Properties predicted by machine learning (not calculations).

With ML-r²SCAN+U, we obtain for orthorhombic Sr$_{6}$MnO$_{8}$ (Fmm2) an electron effective mass of 5 mₑ.